Surrogate-model predictions for possibly hypothetical materials (not simulated directly)

Ba4Hg2F (barium mercury fluoride) (I4/mmm, no. 139) by ML-r²SCAN → ε2 at 633 nm 8.7
Ho3TiC2S2 (P3m1, no. 156) by ML-r²SCAN → ε2 at 633 nm 8.7
Sr3Ge9PdAu2 (I4mm, no. 107) by ML-r²SCAN → ε2 at 633 nm 16.6
Cu4Au4Ge (copper gold germanide) (I4/mmm, no. 139) by ML-r²SCAN → ε2 at 633 nm 11.4
SrAl2 (Fd-3m) by ML-r²SCAN → ε2 at 633 nm 14.4
intermetallic LaY11Al (C2/m, no. 12) by ML-r²SCAN → ε2 at 633 nm 17.2
Mg3RhGa3Si2 (magnesium rhodium gallium silicide) (P-62m, no. 189) by ML-r²SCAN → ε2 at 633 nm 25.4
MgNi5Ga6 (Cmmm) by ML-r²SCAN → ε2 at 633 nm 16.8
intermetallic Mn2V3Cr3Fe4 (Cm, no. 8) by ML-r²SCAN → ε2 at 633 nm 27.4
intermetallic Ta4Nb6In3Ga (P4mm, no. 99) by ML-r²SCAN → ε2 at 633 nm 24.4
Ba10VSi7O5 (P63/mmc) by ML-r²SCAN → ε2 at 633 nm 7.3
intermetallic ReIr2PdRu8 (I4/mmm, no. 139) by ML-r²SCAN → ε2 at 633 nm 42.7